Estimates for ideal, clean interfaces

When hexagonal PbI₂(0001)/cubic NaCl(100) is calculated with ML-predicted r²SCAN+rVV10, the W_sep is 0.2 J/m². We ran ML-predicted r²SCAN+rVV10 on Pnma MoO3(100) on P6/mmm Li3N(11-20) and found that its W_sep is 1.7 J/m².